Rough figures, taken from calculations and perturbed at random

At the approximate HSE06 level, Sc occupying one Hf site as a nearest neighbour of the O vacancy in HfZrO4 (Pc) (an ordered alloy) shows an energy lowering upon pairing, Sc_Hf(-1) + v_O(+2) → Sc_Hf–v_O(+1) of 1.01 eV.
According to approximate HSE06, N replacing an O atom beside Cl replacing an O atom in cuprite Cu2O (remark: Cl_O–N_O can rearrange into a lower defect) has a ε(+1/0) referenced to the valence band edge of -0.42 eV.
At the approximate HSE06 level, substitutional Ba on the Hf sublattice paired with interstitial F in monoclinic HfO2 (remark: Ba_Hf–F_i can rearrange into a lower defect) shows a transition level above valence band (-1/-3) of 2 eV.
At the approximate HSE06 level, a complex of Mg substituting for Al and one Sr atom in place of a host La atom at nearest-neighbour separation in rhombohedral perovskite LaAlO3 (remark: the host may rearrange around Mg_Al–Sr_La(+1)) shows a ε(+1/0) referenced to the valence band edge of 0.22 eV.
According to approximate HSE06, a nearest-neighbor pair of substitutional zinc on the gallium sublattice and a sulfur atom occupying a nitrogen site in wurtzite GaN has a binding energy (positive if they attract) (Fermi level at mid-gap) of 0.86 eV.
At the approximate HSE06 level, the Al_B-B_N complex in h-BN (P63/mmc) (remark: Al_B–B_N(+3) may not be converged) shows a transition level above valence band (+3/+2) of 0.39 eV.
According to approximate HSE06, one Au atom in place of a host Si atom next to interstitial C in c-Si (remark: Au_Si–C_i(+1) can rearrange into a lower defect; Au_Si–C_i can rearrange into a lower defect) has a binding energy (positive if they attract) (Au_Si(0) + C_i(+1) → Au_Si–C_i(+1)) of 1.41 eV.
According to approximate HSE06, the Ga_Ge-V_O complex in rutile GeO2 has a binding energy (positive if they attract) (Ga_Ge(-1) + v_O(+2) → Ga_Ge–v_O(+1)) of 0.64 eV.